About these data: all values are estimated by a machine-learned model of the named method and are neither calculated nor measured. Some random noise has been added.

For a system consisting of a layer of Ir(111) on a substrate of SrO(110) with chlorine impurities at 9.8e14 cm⁻² sandwiched between them (remark: this method failed a lab check: a work of adhesion's change between two substrates), the surrogate r2SCAN+rVV10 film-substrate work of separation (including relaxation, with the impurity remaining on the surface where it is more stable) is 1.1 J m⁻².
The surrogate r2SCAN+rVV10 prediction for the work of separation of a layer of Cu(111) on a substrate of Ta-terminated tungsten carbide-structured TaN(0001) with hydrogen at a coverage of 0.44 ML sandwiched between them (remark: this method has passed no lab check, and failed one on pairs that react) is 3.0 J m⁻².
Using surrogate r2SCAN, we find that the work of separation after relaxation for NiAl(110)/B-terminated ZrB₂(0001) with fluorine at a coverage of 1/3 ML between film and substrate (remark: not checked against measurements) is 1.76 J m⁻².
The film-substrate work of separation (including relaxation, with the impurity remaining on the surface where it is more stable) that surrogate r2SCAN assigns to the Pt₃Sn(111)/MgF₂(101) stack with a sheet density of 1.4e15 hydrogen atoms per cm² between the layers (remark: not checked against measurements) is 0.0 J m⁻².
With the surrogate r2SCAN functional, the relaxed film-substrate work of separation for Tl(0001)/BaWO₄(001) with an amount of chlorine equivalent to 1 ML between film and substrate (remark: not checked against measurements) works out to 0.13 J m⁻².
Turning to Pd(111) on Ta₂O₅(100) with boron at 8.4 atoms per nm² between them (remark: this method failed a lab check: a work of adhesion's change between two substrates), the surrogate r2SCAN+rVV10 work of separation amounts to 1.2 J m⁻².
As for the Zn(0001)-on-rutile-structured SiO₂(100) interface carrying 10.8 atoms/nm² of oxygen (remark: not checked against measurements), the work of adhesion (energy per area to part the interface into relaxed surfaces, leaving the impurity where the energy is lower) with surrogate r2SCAN comes out at 1.0 J m⁻².
For reference, the surrogate r2SCAN interfacial work of separation for an interface holding nitrogen at 0.87 monolayer coverage between Re(0001) and ZnO(10-10) (remark: not checked against measurements) is about 0.3 J m⁻².
Evaluating the relaxed adhesion energy (work per area to split the interface, minimized over which surface keeps the impurity) for Bi(0001) deposited over fluorine at 11.6 atoms per nm² on YOF(0001) (remark: not checked against measurements) with surrogate r2SCAN gives about 0.2 J m⁻².
At the surrogate r2SCAN level, the interfacial work of separation for the Co(0001)/Ta₃N₅(011) boundary decorated with 10.7 atoms/nm² of hydrogen (remark: not checked against measurements) is about 1.21 J m⁻².
